# ML estimates (not calculations)

Calculations on Ca2SiO4 in Imma with ML-r2SCAN yield a bulk modulus of 123 GPa.
With ML-r2SCAN, we obtain for the (331) surface plane of PtPdAl2 in Fm-3m a work function of 4.7 eV.
With ML-r2SCAN, we obtain for the (101) surface plane of MoNi9Al2 in P4/mmm a work function of 4.6 eV.
Calculations on Sb2TeS5 in Cmcm with ML-HSE06 yield an estimated band gap of 0.6 eV.